# Neural-network predictions for possibly hypothetical materials (not calculations)

Crystal & Symmetry & Case & Method & Remark & Acceptor ionization energy (0/-) [eV] \\
\hline
MoN2 (molybdenum dinitride) & P63/mmc & V_Mo & ML-HSE06 & further charges may be stable & 0.46 \\
Mg5ZnO6 & C2/m & Co on Mg's site & ML-r²SCAN with HSE06 band edges & further charges may be stable & 4.84 \\
MgZnSe2 & P3m1 & Li_Mg & ML-r²SCAN+rVV10 with HSE06 band edges & further charges may be stable & 0.54 \\
InP (indium phosphide) & F-43m & P_i & ML-HSE06 & further charges may be stable & 1.22 \\
SrCu2GeS4 & P3121 & Ge_Cu & ML-r²SCAN with HSE06 band edges & further charges may be stable & 1.83 \\
La2Si2O7 (lanthanum disilicate) & C2/m & N_O & ML-HSE06 & further charges may be stable & 2.42 \\
Pr2PtS5 & Pbam & Ni on Pt's site & ML-r²SCAN+rVV10 with HSE06 band edges & further charges may be stable; 4f levels left out & 0.36 \\
Hf2(CN2)N2 & P-3m1 & Nb_Hf & ML-r²SCAN with HSE06 band edges & further charges may be stable & 3.05 \\
YInO3 (yttrium indium oxide) & P63cm & Mg_Y & ML-DD-RSH-CAM & further charges may be stable & 2.13 \\
MgCd7O8 & P3m1 & N_O & ML-HSE06 & further charges may be stable & 1.45 \\
Mg6ZrS8 & Fm-3m & S_Zr & ML-HSE06 & further charges may be stable & 2.01 \\
ZnSBr2 & P2 & S on Zn's site & ML-r²SCAN with HSE06 band edges & further charges may be stable & 2.01 \\